| formula | space group | case | theory | remark | result |
|---|---|---|---|---|---|
| BiGaSe3 | P42/m | - | ML-r2SCAN meta-GGA | without LO-TO splitting | highest phonon wavenumber at q = 0 (without LO–TO splitting) 265 cm-1 |
| lithium orthotitanate (Li4TiO4) | Cmcm | - | ML-HSE06 hybrid DFT | - | estimated Eg 6.5 eV |
| monolayer antimonene on Pb(100) | - | - | ML-r²SCAN+rVV10 | - | unrelaxed work of adhesion 0.4 J/m2 |
| AsHfTi2 | Cmcm | - | ML-r2SCAN meta-GGA | - | bulk resistivity at room temperature 39 μΩ cm |
| As2CaZr | R-3m | - | ML-r²SCAN+rVV10 | - | bulk modulus K 78 GPa |
| Pna21 MgSiN2(100) on P42/mnm MnF2(100) | - | - | ML-r²SCAN+rVV10 with HSE06 band edges | - | VBM of MgSiN2 relative to MnF2 0.1 eV |
| As6Ca5Ga2 | Pbam | B_As defect | ML-r²SCAN with HSE06 band edges | further charges may be stable | (+1/0) level relative to the valence band maximum 0.1 eV |
| (010)-oriented BaCuO7P2 surface | P-1 | from the bulk band edges | ML-HSE06 hybrid DFT | - | IP 7.9 eV |
| CaIn2Te4 | Imma | - | ML-HSE06 hybrid DFT | - | estimated Eg 0.2 eV |
| Zr(0001)/corundum-structured Al2O3(11−20) | - | - | ML-r²SCAN+rVV10 with HSE06 band edges | - | Schottky barrier height for electrons 2.8 eV |
| LaO5Te2Tl3 | I4_132 | - | ML-r2SCAN meta-GGA | - | estimated Eg 1.8 eV |
| AlGaN2(000-1) covered by Ti3Cu4 | - | - | ML-r²SCAN with HSE06 band edges | this method failed a lab check | Schottky barrier height for electrons 1.4 eV |
| lanthanum tungsten nitride (LaWN3) | P2_1/m | - | ML-r2SCAN meta-GGA | - | estimated Eg 1.5 eV |
| a-Te0.87Ti0.13O2 | - | - | ML-r²SCAN+rVV10 | a learned potential made the glass | density ρ 5.4 g/cc |
| bismuth tantalate (BiTaO4) | I4_1/a | - | ML-GW (G0W0 from r²SCAN) | - | estimated Eg 4.7 eV |
| β-Ga2O3/β-(AlxGa1−x)2O3 (x = 0.625) heterojunction grown on β-Al0.5Ga1.5O3(001) | - | - | an ML model of a dielectric-dependent hybrid with spin–orbit coupling | this method failed a lab check | CBM of β-Al1.25Ga0.75O3 relative to β-Ga2O3 1.1 eV |